| crystal | symmetry | case | functional | remark | result |
|---|---|---|---|---|---|
| rhombohedral BaSr3Nb2Bi2O12 | R-3, #148 | niobium-on-bismuth antisite defect, in the growth regime where the defect forms most readily | ML-r2SCAN with HSE06 band edges | further charges may be stable | formation energy (EF = Eg/2) 0.84 eV |
| 1L-MoTe2/Sb (0001) | - | - | ML-r2SCAN+rVV10 with HSE06 band edges | this method failed a lab check | n-type Schottky barrier 0.35 eV |
| tetragonal Cs2Li2As | I4/mmm, #139 | - | ML-DFT-r2SCAN | - | ρ(300 K) 44.3 μΩ-cm |
| monoclinic CaSO3 | P21/m, #11 | - | ML-DFT-r2SCAN | - | electronic contribution to the dielectric constant 3.08 |
| Y8Ti2AgBiS18 | Cmcm | - | ML-r2SCAN+rVV10 | - | hole effective mass 1.22 m0 |
| glassy In0.58Hf0.22W0.2O1.91 | - | - | ML-r2SCAN with HSE06's shift | a learned potential made the glass; this method failed a lab check | estimated Tauc bandgap Eg 3.70 eV |
| triclinic C19H13N3 | P-1, #2 | - | ML-DFT-r2SCAN | - | r2SCAN high-frequency relative permittivity 3.38 |
| W2Be | Pbcn | (111) surface | ML-DFT-r2SCAN | - | electron work function 4.47 eV |